Properties predicted by machine learning for real and hypothetical materials (not calculations).

When a film of KMgF3(100) on Na2Te(111) is calculated with ML-r2SCAN+rVV10 with HSE06 band edges, the VBM of the film relative to the substrate is -5.11 eV.
When a film of Ge(110) on BaMg2P2(10-11) is calculated with ML-r2SCAN+rVV10 with HSE06 band edges, the VBM of the film relative to the substrate is 1.00 eV.
We ran ML-r2SCAN+rVV10 with HSE06 band edges on a film of Ge(111) on YOF(0001) and found that its VBM of the film relative to the substrate is 3.20 eV.
We ran ML-r2SCAN+rVV10 with HSE06 band edges on a film of AgCl(100) on Ca2AsI(0001), lattice match 2 and found that its VBM of the film relative to the substrate is -0.85 eV.
When a film of CaS(100) on ferroelectric orthorhombic ZrO2(110) is calculated with ML-r2SCAN+rVV10 with HSE06 band edges, the VBM of the film relative to the substrate is 1.86 eV.
When a film of ZnAl2Te4(100) on InPO4(010) is calculated with ML-r2SCAN+rVV10 with HSE06 band edges, the VBM of the film relative to the substrate is 2.86 eV.
When Fm-3m RbF(100) on Fm-3m PbS(100), fit 2 is calculated with ML-r2SCAN+rVV10 with HSE06 band edges, the VBM of the film relative to the substrate is -4.29 eV.
We ran ML-r2SCAN+rVV10 with HSE06 band edges on R-3m RbLaS2(0001) on C2/m Y2Si2O7(110) and found that its VBM of the film relative to the substrate is 3.74 eV.
When F-43m BeS(110) on Fd-3m Lu2Ti2O7(110) is calculated with ML-r2SCAN+rVV10 with HSE06 band edges, the VBM of the film relative to the substrate is 1.77 eV.
We ran ML-r2SCAN+rVV10 with HSE06 band edges on a film of SnF4(001) on CaSe(100) and found that its VBM of the film relative to the substrate is -5.47 eV.
We ran ML-r2SCAN+rVV10 with HSE06 band edges on a film of B6O(0001) on CuGaSe2(110) and found that its VBM of the film relative to the substrate is -1.38 eV.
When a film of hexagonal BN(0001) on CaMoO4(112) is calculated with ML-r2SCAN+rVV10 with HSE06 band edges, the VBM of the film relative to the substrate is 1.89 eV.
We ran ML-r2SCAN+rVV10 with HSE06 band edges on a film of MgSe(100) on NiTiO3(0001) and found that its VBM of the film relative to the substrate is 1.81 eV.
When a film of Ca2AsI(10-14) on AlInP2(112) [zincblende (110)] is calculated with ML-r2SCAN+rVV10 with HSE06 band edges, the VBM of the film relative to the substrate is 0.30 eV.
We ran ML-r2SCAN+rVV10 with HSE06 band edges on a film of trigonal La2O3(01-11) on hexagonal MoS2(0001) and found that its VBM of the film relative to the substrate is -0.61 eV.
When a film of Rb2PtCl6(111) on BaGeF6(11-20) is calculated with ML-r2SCAN+rVV10 with HSE06 band edges, the VBM of the film relative to the substrate is 2.98 eV.
When a film of hexagonal CdSe(0001)A on RbLaO2(10-14) is calculated with ML-r2SCAN+rVV10 with HSE06 band edges, the VBM of the film relative to the substrate is 0.69 eV.
We ran ML-r2SCAN+rVV10 with HSE06 band edges on a film of cubic HfO2(110) on Ag4GeO4(101) (P4_2/n) and found that its VBM of the film relative to the substrate is -0.84 eV.
When a film of MgI2(0001) on AlInP2(100) [zincblende (110)] is calculated with ML-r2SCAN+rVV10 with HSE06 band edges, the VBM of the film relative to the substrate is -1.13 eV.
We ran ML-r2SCAN+rVV10 with HSE06 band edges on a film of La2O2S(01-11) on BaMoO4(001) and found that its VBM of the film relative to the substrate is 2.25 eV.
We ran ML-r2SCAN+rVV10 with HSE06 band edges on P63/mmc LaSeF(10-10) on C2/c Li3TaO4(001) and found that its VBM of the film relative to the substrate is 2.28 eV.
When a film of YOF(0001) on PbTi3O7(001) is calculated with ML-r2SCAN+rVV10 with HSE06 band edges, the VBM of the film relative to the substrate is -0.91 eV.
When a film of Na2Se(110) on InSb(110) is calculated with ML-r2SCAN+rVV10 with HSE06 band edges, the VBM of the film relative to the substrate is -2.07 eV.
We ran ML-r2SCAN+rVV10 with HSE06 band edges on Fm-3m CaO(100) on Pnma GdGaO3(100) (remark: 4f levels left out) and found that its VBM of the film relative to the substrate is 1.43 eV.